GdTiSb [Cmcm] by ML-DFT-PBEsol => resistivity at 300 K 57 μΩ cm
TbSmVBi4Pd [P4/nmm] by ML-DFT-r2SCAN => resistivity at 300 K 42.9 μΩ cm
IrNbTe4 [Pmn21] by ML-DFT-r2SCAN => resistivity at 300 K 134 μΩ cm
NbNi4 [I4/m] by ML-DFT-r2SCAN => resistivity at 300 K 27.0 μΩ cm
SiZn [Pm-3m] by ML-DFT-r2SCAN => resistivity at 300 K 10.0 μΩ cm
Pd3Se2Ti2 [P21] by ML-DFT-r2SCAN => resistivity at 300 K 168 μΩ cm
PbBi6O12 [R-3] by ML-DFT-r2SCAN => resistivity at 300 K 96 μΩ cm
CrMo2S4 [C2/c] by ML-DFT-PBEsol => resistivity at 300 K 163 μΩ cm